# A fitted model's guesses for materials that may not exist (not first-principles results)

formula	symmetry	functional	Fröhlich coupling constant α for holes
Ba2ScInO5	Cmc21	ML-r2SCAN+rVV10 and r2SCAN	5.7
LaSi$_3$N$_5$	P2$_1$2$_1$2$_1$	ML-DFT (r2SCAN)	3.4
Ge4SiSe6	Cc	ML-r2SCAN+rVV10 and r2SCAN	1.14
Nb$_2$O$_5$ (niobium(V) oxide)	Pbam	ML-DFT (r2SCAN)	4.0
CaO$_2$ (calcium peroxide)	C2/c	ML-DFT (r2SCAN)	4.7
Mg$_2$LaSbO$_6$	P2$_1$/c	ML-DFT (r2SCAN)	5.7
Rb2CaCdF6	P4/mbm	ML-DFT (r2SCAN)	12.0
Ti4Zn3CoO12	R3c	ML-DFT (r2SCAN)	3.8
CsTbTe$_2$	R$\bar{3}$m	ML-r2SCAN+rVV10 and r2SCAN	1.59
Ti$_3$BePtS$_7$	P6$_3$	ML-DFT (r2SCAN)	0.44
AgBaVO$_4$	Pnma	ML-DFT (r2SCAN)	6.2
K$_2$BeSnSe$_4$	I$\bar{4}$	ML-DFT (r2SCAN)	1.92
K$_3$ScHf$_2$O$_7$	P6$_3$/mmc	ML-DFT (r2SCAN)	4.5
Ba$_2$Mg$_3$W$_5$O$_{20}$	P$\bar{1}$	ML-DFT (r2SCAN)	10.0
Ru$_2$ZrSi	Fm$\bar{3}$m	ML-DFT (r2SCAN)	0.151
Rb2Zn3O4	C2/c	ML-DFT (r2SCAN)	5.1